Surrogate-model predictions

According to ML-estimated HSE06, a complex of the P-on-Si substitution and the Sc-on-Ge substitution at nearest-neighbour separation in zinc-blende SiGe (an ordered alloy) has a binding energy (positive if they attract) (P_Si(+1) + Sc_Ge(-1) → P_Si–Sc_Ge(0)) of 0.86 eV.

According to ML-HSE06, Re on Zn's site next to Si on Ga's site in crystalline InGaZnO4, with Ga and Zn ordered in rows (remark: shallow levels aren't counted) has a transition level below conduction band (+5/+4) of 2.28 eV.

At the ML-HSE06 level, Br on O's site next to Ga on Si's site in α-quartz SiO2 [P3221] shows a Fermi-level-dependent binding energy at the valence band's top of 1.42 eV.

At the surrogate r2SCAN level, the +2 state of Mn(i) in α-Al2O3 shows a migration barrier of 3.42 eV.

According to estimated HSE06, a H interstitial beside a Cr interstitial in wurtzite AlN (remark: shallow levels aren't counted) has a +2/+1 thermodynamic level (from VBM) of 2.02 eV.

According to ML-HSE06, a nearest-neighbor pair of an O interstitial and Ba in place of one B atom in cubic BN has a binding energy of the pair in charge state 0 of 1.45 eV.

According to surrogate HSE06, a nearest-neighbor pair of Se in place of one O atom and B at a Hf site in monoclinic HfO2 [P21/c] has a binding energy with the Fermi level at the conduction band's bottom of 1.84 eV.

According to ML-estimated r2SCAN, the -1 state of Br on interstitial sites in ZnS (zinc-blende) has a migration barrier of 0.63 eV.

At the surrogate HSE06 level, La on Ca's site next to N on F's site in fluorite CaF2 shows a charge-conserving binding energy for La_Ca(+1) + N_F(0) → La_Ca–N_F(+1) of 0.28 eV.

According to ML-r2SCAN, migration of interstitial Mo in WSe2 [P63/mmc] (bulk 2H, charge 0) has a migration barrier of 1.27 eV.

According to estimated r2SCAN, Nb migration by the interstitial mechanism in Si3N4 [P63/m] (β-phase, charge 0) has a hopping barrier for long-range diffusion of 0.93 eV.

According to surrogate HSE06, a missing zinc atom paired with a K_i interstitial in zinc-blende ZnTe has an association energy for v_Zn(-1) + K_i(+1) → v_Zn–K_i(0) of 0.68 eV.